Estimated by a model fitted to DFT

estimated hybrid DFT (HSE06) run on IGZO (InGaZnO₄) (#10), phosphorus-hafnium pair (P(In)–Hf(Zn)), ordered alloy structure (remark: shallow levels aren't counted) finished: transition level ε(4+/2+) measured from the VBM = 2.25 eV
estimated hybrid DFT (HSE06) run on HfSiO4 (I41/amd), B on Hf's site next to In on Hf's site (remark: shallow levels aren't counted) finished: transition level ε(3−/4−) measured from the VBM = 6.92 eV
ML-hybrid DFT (HSE06) run on zincite (zinc oxide), copper-carbon pair (Cu(Zn)–C(O)) (remark: shallow levels aren't counted) finished: transition level ε(3+/2+) measured from the VBM = 0.53 eV
ML-hybrid DFT (HSE06) run on cubic Y2O3 (Ia-3), Ge on Y's site next to interstitial Co (remark: shallow levels aren't counted) finished: transition level ε(3+/2+) measured from the VBM = 2.11 eV
ML-predicted hybrid DFT (HSE06) run on monoclinic hafnia (#14), chromium-zirconium pair (Crᵢ–Zr(Hf)) (remark: shallow levels aren't counted) finished: transition level ε(−/2−) measured from the VBM = 5.41 eV
ML-estimated hybrid DFT (HSE06) run on wurtzite GaN (P63mc), Hf on Ga's site next to interstitial Be (remark: shallow levels aren't counted) finished: transition level ε(3+/+) measured from the VBM = 2.84 eV
surrogate hybrid DFT (HSE06) run on diamond cubic Si (Fd-3m), interstitial H next to interstitial vanadium (V, which isn't a vacancy) (remark: shallow levels aren't counted) finished: transition level ε(+/0) measured from the VBM = 0.65 eV
estimated hybrid DFT (HSE06) run on monoclinic gallium(III) oxide, carbon-aluminum pair (C(Ga)–Al(Ga)) (remark: shallow levels aren't counted) finished: transition level ε(2+/+) measured from the VBM = 0.44 eV
estimated hybrid DFT (HSE06) run on zinc-blende SiGe, scandium-beryllium pair (Sc(Ge)–Be(Si)), ordered alloy structure (remark: shallow levels aren't counted) finished: transition level ε(2−/3−) measured from the VBM = 0.69 eV
ML-predicted hybrid DFT (HSE06) run on hexagonal La2O3 (P-3m1), Al on La's site next to Ba on La's site (remark: shallow levels aren't counted) finished: transition level ε(0/−) measured from the VBM = 0.9 eV
ML-predicted hybrid DFT (HSE06) run on 2H-MoS2 (P63/mmc), Li on Mo's site next to Se on S's site (remark: shallow levels aren't counted) finished: transition level ε(−/2−) measured from the VBM = 0.78 eV
ML-estimated hybrid DFT (HSE06) run on rhombohedral perovskite LAO, strontium-antimony pair (Sr(La)–Sb(Al)) (remark: shallow levels aren't counted) finished: transition level ε(+/−) measured from the VBM = 3.95 eV
ML-hybrid DFT (HSE06) run on cubic scandia, chromium-copper pair (Crᵢ–Cu(Sc)) (remark: shallow levels aren't counted) finished: transition level ε(2+/+) measured from the VBM = 1.84 eV
ML-hybrid DFT (HSE06) run on wurtzite beryllium oxide, zinc-chlorine pair (Zn(Be)–Cl(O)) (remark: shallow levels aren't counted) finished: transition level ε(+/−) measured from the VBM = 7.25 eV
surrogate hybrid DFT (HSE06) run on tungstenite (tungsten disulfide) (#194), manganese-yttrium pair (Mnᵢ–Y(W)) (remark: shallow levels aren't counted) finished: transition level ε(0/−) measured from the VBM = 1.49 eV
ML-predicted hybrid DFT (HSE06) run on beta-silicon nitride, magnesium-silver pair (Mg(Si)–Ag(Si)) (remark: shallow levels aren't counted) finished: transition level ε(3−/4−) measured from the VBM = 3.03 eV